Surrogate-model predictions for known or invented materials (not calculations):

Co_Zn in AgZn₃InS₅ (space group #1) was studied in ML-DD-RSH-CAM (remark: further charges may be stable), where its transition level above valence band (+1/0) equals 0.36 eV. ZrPo₇Bi₁₆Se₇O₃₄ (space group #2) was studied in ML-HSE06, where its electronic permittivity equals 6.80. Within ML-r2SCAN+rVV10, Mg (0001) on a Li₂CO₃ (001) (zabuyelite structure) substrate (remark: this method failed a lab check) is found to have a work of separation of 0.22 J/m². Sr2SeF2 (space group R-3m) was studied in ML-r2SCAN+rVV10, where its mean electron mass equals 0.53 electron masses. Within ML-r2SCAN with HSE06 band edges, Ta on Po's site in PoO2 (space group Fm-3m) (in the growth that favours it most) (remark: further charges may be stable) is found to have a formation energy with Fermi level in mid gap of -0.48 eV. Within ML-r²SCAN, Ca₂CuIBrO₂ (space group #1) (remark: without LO-TO splitting) is found to have a top optical phonon of 562 cm⁻¹. Within ML-r2SCAN+rVV10, TaN (11-20) (P-62m) covered by hexagonal NdGa₂ (10-12) (remark: this method failed a lab check) is found to have a work of separation of 2.40 J/m². LiHfVNiP₄ (space group #21) was studied in ML-PBEsol+SOC, where its resistivity at 300 K equals 41.9 μΩ cm.